| crystal | space group | functional | remark | minimum lattice thermal conductivity κ_min [W/(m K)] |
|---|---|---|---|---|
| Cu7Zn9Ca3Sr2Ge | #164 | ML-r²SCAN+rVV10 | probably metallic, and in good metals electrons carry most of the heat | 0.67 |